According to ML-DFT-r2SCAN, Mg6Zn3Cd2Ni4Ge9 in R-3m has an intraband plasma frequency of 4.24 eV.

According to ML-DFT-r2SCAN, Cr₂Ge₄La₃Pd₂Pt₅ in #8 has an intraband plasma frequency of 2.06 eV.

According to ML-DFT-r2SCAN, CuGa₈Ir₂ in #71 has an intraband plasma frequency of 4.13 eV.

At the ML-DFT-r2SCAN level, MoRu₅V₆ in #65 shows an intraband plasma frequency of 4.55 eV.

According to ML-DFT-r2SCAN, AuIn₄Y in #189 has an intraband plasma frequency of 4.54 eV.

According to ML-DFT-r2SCAN, Ca2Ni2Si in C2/c has an intraband plasma frequency of 3.01 eV.

At the ML-DFT-r2SCAN level, CCo₂Sc₃Si₆Zr₂ in #65 shows an intraband plasma frequency of 2.57 eV.

At the ML-DFT-r2SCAN level, LaSi₆Ti₆ in #12 shows an intraband plasma frequency of 2.19 eV.

At the ML-DFT-r2SCAN level, CuGaRh₆ in #123 shows an intraband plasma frequency of 5.13 eV.

According to ML-DFT-r2SCAN, Sr6AgMg2 in C2/m has an intraband plasma frequency of 2.78 eV.

According to ML-DFT-r2SCAN, Al₂PdTi₃ in #123 has an intraband plasma frequency of 3.57 eV.

According to ML-r2SCAN+rVV10, Ba₂GaNP in #11 has an intraband plasma frequency of 2.22 eV.